Surrogate-model predictions

GaAs(111)A (F-43m) with a PtSn2(111) (Fm-3m) overlayer by estimated r2SCAN+rVV10 (remark: this method failed a lab check: work of separation) => work of separation 1.25 J/m²
Pd(111) deposited on Sb2O3(100) by estimated r2SCAN+rVV10 (remark: this method failed a lab check: a work of adhesion's change between two substrates) => work of separation 0.89 J/m²
Cd(0001) deposited on NbN(110) by estimated r2SCAN+rVV10 (remark: this method has passed no lab check, and failed one on pairs that react) => work of separation 1.86 J/m²
TiSi2(010) (Cmcm) with a Sc3InN(100) (Pm-3m) overlayer by estimated r2SCAN+rVV10 => work of separation 2.81 J/m²
Ba4Ta2O9(0001) (P6_3/m) with a NbBO4(100) (I4_1/amd) overlayer by estimated r2SCAN+rVV10 => work of separation 0.59 J/m²
P213 CoSi(100) on I-42m Cu2CdSiTe4(001) by estimated r2SCAN+rVV10 (remark: this method failed a lab check: work of separation) => work of separation 1.45 J/m²
Fm-3m NdSe(100) on Fm-3m LuS(100) by estimated r2SCAN+rVV10 => work of separation 0.83 J/m²
Sb2AsS2(20-1) (C2/m) with a HoS(100) (Fm-3m) overlayer by estimated r2SCAN+rVV10 (remark: this method failed a lab check: work of separation) => work of separation 1.07 J/m²